Formula & Space group & Theory & Result \\
\hline
Hf$_5$Ir$_6$Zn & Immm, no. 71 & ML-r²SCAN & plasma frequency ω$_p$ 4.37 eV \\
Ba$_3$CoSb$_2$O$_9$ & P$\bar{3}$m1, no. 164 & ML-r²SCAN & plasma frequency ω$_p$ 0.95 eV \\
YCrFeSiMo & Pmm2, no. 25 & ML-r²SCAN & plasma frequency ω$_p$ 2.10 eV \\
La$_5$Si$_2$Sb$_2$ & Cmcm, no. 63 & ML-r2SCAN, from the Fermi surface & average plasma frequency 1.59 eV \\
Zr$_3$V$_4$Fe$_2$ & P$\bar{1}$, no. 2 & ML-r²SCAN & plasma frequency ω$_p$ 2.59 eV \\
Sm9Co3Si6Ag6B4 & C2/c & ML-r2SCAN, from the Fermi surface & average plasma frequency 1.61 eV \\
FeRh$_3$Ir$_4$ & C2/m, no. 12 & ML-r²SCAN & plasma frequency ω$_p$ 4.68 eV \\
YAu & Pnma, no. 62 & ML-r²SCAN & plasma frequency ω$_p$ 3.26 eV \\
Cs$_3$Hf$_{12}$Bi$_4$P$_3$Ru$_3$ & Pm, no. 6 & ML-r²SCAN & plasma frequency ω$_p$ 2.12 eV \\
Ca2IrPtAl4 & Amm2 & ML-r²SCAN & plasma frequency ω$_p$ 4.33 eV \\
Ta2FeCo9 & P4/mmm & ML-r²SCAN & plasma frequency ω$_p$ 3.49 eV \\
Zr$_9$Zn$_5$O$_4$ & Cmcm, no. 63 & ML-r²SCAN & plasma frequency ω$_p$ 2.10 eV \\
Pd$_6$Cu$_5$Zn & Cmmm, no. 65 & ML-r²SCAN & plasma frequency ω$_p$ 5.60 eV \\
Pd3Au5 & Cmmm & ML-r²SCAN & plasma frequency ω$_p$ 6.31 eV \\
Mn$_3$Te$_4$ & Cmmm, no. 65 & ML-r²SCAN & plasma frequency ω$_p$ 3.22 eV \\
Ba$_2$Y$_4$Mg$_5$PtRh & Pmn2$_1$, no. 31 & ML-r²SCAN & plasma frequency ω$_p$ 2.16 eV \\
Sr$_2$Ni$_4$S$_3$Co & P$\bar{4}$m2, no. 115 & ML-r²SCAN & plasma frequency ω$_p$ 2.24 eV \\
BaPtGe$_3$ & I4mm, no. 107 & ML-r²SCAN & plasma frequency ω$_p$ 4.56 eV \\
Ti5BSb3 & R3 & ML-r²SCAN & plasma frequency ω$_p$ 1.87 eV \\
ErZrV$_2$ & Fm$\bar{3}$m, no. 225 & ML-r²SCAN & plasma energy ħω_p (r2SCAN) 2.68 eV \\
Ca$_8$Zn$_7$PRh$_6$Au$_2$ & Amm2, no. 38 & ML-r²SCAN & plasma frequency ω$_p$ 2.89 eV \\
Cu$_3$AuAs$_8$ & R$\bar{3}$, no. 148 & ML-r²SCAN & plasma frequency ω$_p$ 3.81 eV \\
Ba2MgAu2In3 & Cm & ML-r²SCAN & plasma frequency ω$_p$ 3.40 eV \\
In$_{10}$SbTe$_5$S$_3$ & F$\bar{4}$3m, no. 216 & ML-r2SCAN+rVV10 & plasma frequency ω$_p$ 1.73 eV \\
Sr$_3$Zn & P4/mmm, no. 123 & ML-r²SCAN & plasma frequency ω$_p$ 3.59 eV \\
Sc$_6$Ni$_5$Pt & Immm, no. 71 & ML-r²SCAN & plasma frequency ω$_p$ 5.77 eV \\
FeCo$_6$Ga$_3$ & P2$_1$, no. 4 & ML-r²SCAN & plasma frequency ω$_p$ 4.25 eV \\
Sc$_3$Ni$_8$Rh & R3m, no. 160 & ML-r²SCAN & plasma frequency ω$_p$ 2.51 eV \\
ScCu$_5$Ag$_6$ & Cmmm, no. 65 & ML-r²SCAN & plasma frequency ω$_p$ 5.24 eV \\
ScRh2Pb & Fmmm & ML-r²SCAN & plasma frequency ω$_p$ 3.78 eV \\
ZrTiAl$_2$Ge$_2$W$_8$ & P4/mcc, no. 124 & ML-r²SCAN & plasma frequency ω$_p$ 3.53 eV \\
Ru$_2$TiIn & P4/mmm, no. 123 & ML-r²SCAN & plasma frequency ω$_p$ 4.52 eV \\